{"formula": "melt-quenched amorphous B0.37La0.32Al0.31O1.5", "xc": "ML-r2SCAN meta-GGA", "remark": "a learned potential made the glass", "total dielectric constant (electronic + ionic)": 12.2}
{"formula": "melt-quenched amorphous Se0.9Te0.1", "xc": "ML-r2SCAN meta-GGA", "remark": "a learned potential made the glass", "total dielectric constant (electronic + ionic)": 10.5}